Estimates, from a fitted model

Columns: ML-estimated forbidden gap [eV]; ML-estimated enthalpy of formation ΔH_f [eV/atom]; ML-estimated Young's modulus [GPa]; ML-estimated highest optical mode frequency [THz]
Y0.002Zn0.998O: 3.28, -1.82, 117, 16.5
La(AsO3)3: 4.99, -2.00, 92, 28.7
ZnCr2O7: 1.98, -1.63, 44.9, 29.5
Ca6BN5: 2.00, -1.10, 81, 43.7
Na2ZnSiSe4: 3.00, -0.98, 36.2, 12.8
CsSnCl0.27Br2.73: 1.85, -1.38, 22.5, 3.53
PrSbCo0.03Mn0.97O: 0.65, -1.86, 83, 11.8
Cs2ZnSe10: 1.85, -0.51, 22.0, 8.18
Sn0.94Ca0.06Te [Fm-3m, cubic]: 0.28, -0.36, 59, 1.71
Bi2ReO4(CrO3)2: 1.36, -1.79, 147, 25.3
EuLu1.9Sc0.1Se4: 1.64, -2.10, 76, 6.40
NaPr0.4Gd0.6TiO4: 3.95, -3.24, 150, 24.1
AlPt5O8: 1.04, -0.98, 201, 22.0
LiBiSeS: 0.48, -0.76, 54, 8.90
KCl0.98Br0.02 [Fm-3m]: 8.28, -2.27, 22.9, 4.50
Cs0.1Rb0.9Br: 6.87, -2.02, 16.5, 2.98